HgBeTe2 in Cm, No. 8 by ML-r2SCAN+rVV10 => hole mass 0.4 m₀
Be28B7P8OsS29 in Cc, No. 9 by ML-r2SCAN+rVV10 => hole mass 2.1 m₀
Li3Tl3SnPd2S6 in C2/m by ML-r2SCAN+rVV10 => hole mass 0.9 m₀
TlCa2Cl5 in I4/mcm, No. 140 by ML-r2SCAN+rVV10 => hole mass 1.8 m₀
GaFe7Sb16O48 in P21 by ML-r2SCAN+U => hole mass 22 m₀
K5CaNi6O12 in P1 by ML-r2SCAN+U => hole mass 17 m₀
C10H18N4O3 in Cmcm, No. 63 by ML-r2SCAN+rVV10 => hole mass 6 m₀
NaClO3 in P63 by ML-r²SCAN => hole mass 7 m₀
PbGe2I6 in R-3m, No. 166 by ML-r2SCAN+rVV10 => hole mass 1.3 m₀
AgCoSiO4 in I-4, No. 82 by ML-r²SCAN => hole mass 5 m₀
RbVS2 in C2/c, No. 15 by ML-r2SCAN+rVV10 => hole mass 3 m₀
CsRbZrW3O12 in C2, No. 5 by ML-r2SCAN+rVV10 => hole mass 4 m₀
Cr2PdO5 in C2/c, No. 15 by ML-r2SCAN+U => hole mass 4 m₀
RbNa2InCl4 in P2/m, No. 10 by ML-r2SCAN+rVV10 => hole mass 2.5 m₀
BeAl2SnN4 in Pmn21, No. 31 by ML-r2SCAN+rVV10 => hole mass 1.3 m₀
Li2Ni3(V2O7)2 in P21/c, No. 14 by ML-r2SCAN+U => hole mass 8 m₀
CaGeSN in P212121, No. 19 by an ML model of a calculation of effective masses (r2SCAN on HSE06's structure, without spin-orbit coupling) => avg. mh* 1.5 m₀
Ba2ZrMoO6 in Cm by ML-r2SCAN+U => hole mass 4 m₀
Sr10SnMo4S8O11 in Fm-3m, No. 225 by ML-r²SCAN => hole mass 5 m₀
La2(SeO4)3 in C2/c, No. 15 by ML-r²SCAN => hole mass 14 m₀
AgVF6 in P42/mcm by ML-r²SCAN => hole mass 3.1 m₀
HgReCl6 in R3, No. 146 by ML-r2SCAN+rVV10 => hole mass 5 m₀
LaEr2H3Br2ClF3 in R-3m, No. 166 by ML-r2SCAN+rVV10 => hole mass 1.7 m₀
FrVS(PS4) in P212121, No. 19 by ML-r2SCAN+U => hole mass 12 m₀
Mg2Sc2Al3CuSnSe12 in P21/m by ML-r²SCAN => hole mass 1.8 m₀
Zn3As2S6 in P21/c, No. 14 by ML-r²SCAN => hole mass 1.4 m₀
ScNi2BiO5 in P2, No. 3 by ML-r²SCAN => hole mass 2.4 m₀
ThHfN2Te in Pmmm, No. 47 by ML-r²SCAN => hole mass 0.4 m₀
Bi3Te2S2Cl in C2/m, No. 12 by ML-r2SCAN+rVV10 => hole mass 0.6 m₀
YCd3Sb3 in P63/mmc, No. 194 by ML-r²SCAN => hole mass 0.26 m₀
Cs3TaTe4 in I-43m, No. 217 by ML-r2SCAN+rVV10 => hole mass 1.2 m₀
Cs3Hg2F7 in I4/mmm, No. 139 by ML-r2SCAN+rVV10 => hole mass 1.4 m₀